| crystal | symmetry | system | functional | remark | result |
|---|---|---|---|---|---|
| MgP2 | Imm2 | - | ML-DD-r²SCANH with spin-orbit coupling | - | predicted band gap 1.99 eV |
| a-GeAsS (atomic ratio Ge:As:S = 9:48:43) | - | - | ML-r²SCAN+rVV10 | a learned potential made the glass | Young's modulus 18.9 GPa |
| RuLa2Si3 | P6/mmm | - | ML-DFT-r2SCAN | - | plasma frequency 2.79 eV |
| ZrSeSi | P4/nmm | - | ML-DFT-r2SCAN | - | resistivity at 300 K 23.3 μΩ cm |
| Zn3Fe6Ni3Pt7 | Pnma | (110) surface | ML-DFT-r2SCAN | - | surface energy 1.87 J/m² |
| MoYSr6P6 | P-6m2 | - | ML-DFT-r2SCAN | - | shear modulus 31.1 GPa |
| Cr(110)–ML PtTe2 interface | - | - | ML-r²SCAN+rVV10 with HSE06 band edges | this method failed a lab check | electron barrier 1.03 eV |
| PbSnO3/K0.5Ag0.5NbO3 on PbZr0.5Hf0.5O3(001) | - | - | an ML model of a dielectric-dependent hybrid+SOC | this method failed a lab check | hole barrier from the first layer into the second 0.09 eV |